Formula & Symmetry & Functional & Remark & Result \\
\hline
amorphous SiO$_2$/HfO$_2$ gate stack with 75% B–25% Eu oxide dipole layer & - & ML-DFT (r2SCAN) & a learned potential made the glass; this method failed a lab check; the HfO2 is largely crystalline & ΔV$_T$ -0.270 V \\
Ca2GeSe4 & Pnma & ML-DFT (r2SCAN) & - & r2SCAN electronic dielectric constant 5.01 \\
melt-quenched amorphous Hf–Si–Zr–O–N (25.4 at.% Hf, 9.6 at.% Si, 3.5 at.% Zr, 30.8 at.% O and 30.8 at.% N) & - & ML-r2SCAN+rVV10 & a learned potential made the glass & density (d) 8.05 g/cc \\
monoclinic Y$_5$CuW$_8$O$_{32}$ (yttrium copper tungsten oxide) & C2, #5 & ML-DFT (r2SCAN) & without LO-TO splitting & highest optical phonon frequency at Γ 938 cm^-1 \\
PtTe$_2$ monolayer/VS$_2$ interface & - & ML-r2SCAN+rVV10 & - & work of adhesion W$_{adh}$ for rigid separation 0.34 J/m² \\
monoclinic Li$_4$CaO$_3$ (lithium calcium oxide) & Cc, #9 & ML-DFT (r2SCAN) & - & effective mass of a hole (m*$_h$) 3.3 mₑ \\
melt-quenched amorphous GeSiTe (atomic ratio Ge:Si:Te = 32:27:41) & - & an ML model of a learned potential & - & mass per unit volume 4.62 g/cc \\
In$_x$Ga$_{1-x}$P (x = 0.3125)/GaAs$_{1-x}$P$_x$ (x = 0.5625) heterojunction, coherently strained to (001)-oriented GaSb & - & ML-HSE06 with spin–orbit coupling & this method failed a lab check & VBO (In$_{0.3125}$Ga$_{0.6875}$P − GaAs$_{0.4375}$P$_{0.5625}$) -0.19 eV \\